Estimates, from a fitted model

Right, the ML-estimated volume per atom of Hg6GeN4H8F6 is 13.58 Å³. Students should remember that GdSeBrO3 has an ML-estimated volume per atom of 18.3 Å^3. Correction: the ML-estimated atomic volume of Mg13Te5 (magnesium telluride) is 25.9 Å³.